Machine-learning estimates, not calculations

With ML-r²SCAN+rVV10, we obtain for a cubic TmAu (110)/tetragonal FePt (001) junction a work of separation per unit area of 3.56 J/m^2.
Calculations on a cubic Al (111)/cubic CaS (100) junction with ML-r²SCAN+rVV10 (remark: this method failed a lab check: work of separation) yield a work of separation per unit area of 0.51 J/m^2.
Calculations on Fm-3m Na2Se(111) on Fm-3m LaP(100) with ML-r²SCAN+rVV10 yield a work of separation per unit area of 0.54 J/m^2.
Calculations on an Y (0001)/HfO₂ (001) (tetragonal zirconia structure) stack with ML-r²SCAN+rVV10 (remark: this method failed a lab check: a work of adhesion's change between two substrates) yield an interface separation energy of 2.2 J/m^2.